Surrogate-model predictions for known or invented materials:

Within ML-HSE06 + SOC, the GaAs/In0.25Ga0.75As0.75P0.25 interface on a (001) GaAs0.3125P0.6875 substrate (remark: this method failed a lab check) is found to have an electron barrier from the first layer into the second of -0.14 eV.
Within ML-r2SCAN+rVV10, the (131) surface of Pu3SnTe2 (C2/c) is found to have a work function of 3.51 eV.
A Ba antisite on the Zn site (Ba_Zn) in double perovskite barium zinc tungstate (in the growth environment that most promotes this defect) was studied in ML-r2SCAN with HSE06 band edges (remark: further charges may be stable), where its formation energy with Fermi level in mid gap equals 4.15 eV.
Within ML-DFT (r2SCAN), a LaTl gate electrode on HfO2, with 4.5 interfacial O atoms per nm² (remark: a learned potential made the glass) is found to have a unrelaxed work of separation of 3.38 J/m².
Within ML-hybrid DFT (HSE06), Ba4Sn3O10 (I4/mmm) is found to have an estimated band gap of 3.08 eV.
Within ML-DFT (r2SCAN), TiNbMnPt (P4mm) is found to have a bulk modulus of 158 GPa.
Within ML-hybrid DFT (HSE06), Li3OF (P-1) is found to have an electronic permittivity of 2.30.
Within ML-DFT (r2SCAN), the (10-11) surface of Zr2RuGa3 (R-3m) is found to have a work function of 3.82 eV.
Within ML-r2SCAN+rVV10 with HSE06 band edges, tetragonal Si3Ge(112) [diamond structure (110)] with a tetragonal ZrO2(100) overlayer is found to have a valence offset (film less substrate) of -4.48 eV.
Ag4Bi2O5 (Pnna) was studied in ML-DFT (r2SCAN), where its hole mass equals 3.24 m_e.
A F vacancy (V_F) in strontium hexafluorozirconate (SrZrF6) (Cmme) was studied in ML-DD-RSH-CAM (remark: further charges may be stable), where its transition level above valence band (0/-1) equals 9.34 eV.
Sm2Y3B15O30 (Pca21) was studied in ML-r2SCANh, where its static permittivity equals 8.9.
Within ML-DFT (r2SCAN), Ca6La3Lu5Ti10Ag8Pd4 (P63mc) is found to have a shear modulus of 25.9 GPa.
The (010) surface of CaInCl3 (Pnma) was studied in ML-r2SCAN+rVV10, where its ionization potential equals 5.94 eV.
Within ML-r2SCAN+rVV10 with HSE06 band edges, the orthorhombic CuTe(001)/monoclinic Ag2SiS3(001) interface (remark: this method failed a lab check) is found to have an electron barrier of 1.70 eV.
glassy Si0.54Al0.46OxNy (N/(N+O) = 0.23) was studied in an ML model of a learned potential, where its density equals 2.69 g/cm³.
Within ML-DFT (r2SCAN), K8SnP4 (Fd-3m) is found to have an estimated band gap of 0.79 eV.
glassy Ge40Te35Sn15Se10 was studied in ML-r2SCAN with HSE06's shift (remark: a learned potential made the glass; this method failed a lab check), where its estimated Tauc gap equals 0.38 eV.
MoTe2 monolayer in contact with Ta2Se was studied in ML-r2SCAN+rVV10 with HSE06 band edges (remark: this method failed a lab check), where its electron barrier equals 0.30 eV.
Hf(0001)/Ni2Si(210) (Co2Si structure) was studied in ML-r2SCAN+rVV10 (remark: this method failed a lab check), where its work of separation equals 4.39 J/m².
Ti5C4N (I4/m) was studied in ML-DFT (r2SCAN), where its bulk modulus equals 272 GPa.
F replacing Se (F_Se) in indium(III) selenide (In2Se3) (Cc) (in the growth environment that most promotes this defect) was studied in ML-r2SCAN with HSE06 band edges (remark: further charges may be stable), where its formation energy with Fermi level in mid gap equals 0.61 eV.
amorphous Y66Mg21Si13 oxide was studied in an ML model of a learned potential, where its density equals 4.50 g/cm³.
Rh2ZnSn (Fm-3m) was studied in ML-DFT (r2SCAN), where its plasma frequency equals 5.16 eV.